Machine-learning estimates, not calculations

SiC (space group F-43m), interstitial He atom with charge +2, 3C by ML-estimated r2SCAN → energy barrier for diffusion (excluding formation) 1.93 eV